Estimates, from a fitted model

For each compound: ML-estimated elastic constant C11 [gigapascals]; ML-estimated volume per atom [Å³]; ML-estimated θ_D [K]; ML-estimated thermal conductivity [W/(m K)]; ML-estimated polycrystalline bulk modulus [GPa]
Pd4GdAs12, 170 19.42 273 4.0 102
PrHO, 170 14.47 380 3.2 96
Ho0.02La1.98Ru2.946, 140 21.0 178 5.0 99
Hg3EuKF7, 71 17.67 180 1.0 45.3
Mo3Re2Sr8O24, 130 13.85 337 1.5 75
Pd4NaCs2Cl11, 26 26.6 160 0.76 16.9
Ta0.9W0.1, 290 17.85 267 41 207
Co2LuB2C, 320 10.46 423 24 211
Ti1.08Ni0.92, 210 13.81 349 9 151
Zr0.7Si0.3N0.935, 460 11.78 599 17 222
ZnCsCl3, 25 30.5 152 0.61 13.7
ZrCu4.47Ag0.53 (space group F-43m), 210 13.76 332 18 142
Hf0.79Y0.21O1.909, 350 12.01 466 2.2 182
Pr0.9Nd0.1, 49 34.6 149 8 29.6
Ag0.25K0.75Cl, 40 28.2 210 1.2 21.5
F2, 6.3 15.15 157 2.3 4.01
NbHf2, 150 20.9 155 15 112
Sn2Ba2S5O20, 65 14.03 329 2.2 37.0
Y2C2O7, 210 11.36 514 2.8 118
Nb0.33W0.67, 380 16.82 337 66 282
SnY, 130 27.0 281 22 69
Ga1.1Fe1.9Mn, 160 12.57 378 10 129
Al0.752B0.048Co6.32W0.88, 290 11.53 453 20 212
FeSc4Rh3, 210 16.50 361 64 136